formula & symmetry & case & method & remark & result \\
\hline
monoclinic BaSn$_3$S$_4$ & C2 & - & ML-r2SCAN meta-GGA & - & r2SCAN high-frequency relative permittivity 8.5 \\
FeSnMoO6 & P42nm & - & ML-r2SCAN+U & - & CBM effective mass 4.0 mₑ \\
F impurity in HCP Co at T = 600 K & - & - & ML-r2SCAN meta-GGA & - & Gibbs energy of GB segregation -1.13 eV \\
cubic LaSn$_3$(110) on top of rhombohedral NiBr$_2$(0001) & - & - & ML-r2SCAN+rVV10 with HSE06 band edges & this method failed a lab check & barrier height Φ$_{Bn}$ 0.97 eV \\
hexagonal Ca$_3$Co(CP)$_3$ & P6$_3$/m & - & ML-r2SCAN meta-GGA & without LO-TO splitting & ω$_{max}$(Γ) 1397 cm-1 \\
orthorhombic V$_3$Cu$_4$Ni$_{14}$B$_6$Mo$_2$ & Cmmm & (130) facet & ML-r2SCAN meta-GGA & - & surface energy γ 2.50 J m-2 \\
hexagonal Cu$_2$Ge & P-62m & (11-21) facet & ML-r2SCAN meta-GGA & - & work function Φ 4.67 eV \\
tetragonal CuMgIn$_2$Te$_4$ & I-42m & (110) facet & ML-r2SCAN+rVV10 & - & work function Φ 4.34 eV \\
Re3Ru on amorphous Al2O3 & - & - & ML-r2SCAN meta-GGA & a learned potential made the glass & W$_{sep}$ (unrelaxed) 1.93 J m-2 \\
a-Pb–Bi–Te–O (30.3 at.% Pb, 10.9 at.% Bi, 4.1 at.% Te and 54.8 at.% O) & - & - & ML-r2SCAN+rVV10 & a learned potential made the glass & energy of formation -1.24 eV atom⁻¹ \\
R-3c LaAlO3(01-12) on P31c Si3N4(10-10) & - & - & ML-r2SCAN+rVV10 with HSE06 band edges & - & VBO (LaAlO$_3$ relative to Si$_3$N$_4$) -0.87 eV \\
orthorhombic La$_3$Sc$_4$BO$_{12}$ & Pmn2$_1$ & (100) facet & ML-RPBE & - & ΔE$_{ads}$(CO) at the RPBE level -0.49 eV \\